ML-HSE06 + SOC gives the Ge/ZnS₀.₂₅Se₀.₇₅ heterojunction, pseudomorphic on Si₀.₆₈₇₅Ge₀.₃₁₂₅(001) (remark: this method failed a lab check) a conduction band offset E_c(ZnS₀.₂₅Se₀.₇₅) − E_c(Ge) of -0.01 eV.